orthorhombic O₆RaTa₂ (Pbam, No. 55) | ML-r2SCAN meta-GGA | electron band mass: 1.1 m_e
triclinic Ag₃W (P1̄, No. 2), (111̄) surface plane | ML-r2SCAN meta-GGA | workfunction: 4.4 eV
film of Ba(110) on WC-terminated W₂C(110) (ζ-Fe2N type) | ML-r2SCAN+rVV10 (remark: this method failed a lab check) | ideal work of separation: 2.3 J/m^2
amorphous Sr45Sn31Sb24 oxide | ML-r2SCAN meta-GGA (remark: a learned potential made the glass) | static k value: 13
spinel CdO₄Rh₂ | ML-r2SCAN+rVV10 | ΔHf: -1.1 eV per atom
orthorhombic Hf₂IrRe (Amm2, No. 38) | ML-r2SCAN meta-GGA | ΔHf: -0.7 eV per atom
Au8GeSb2 (C2/m) | ML-r2SCAN meta-GGA | G-modulus: 15 GPa
hexagonal AlBaBe₂F₃O₃ (P6₃, No. 173) | ML-r2SCAN meta-GGA | G-modulus: 56 GPa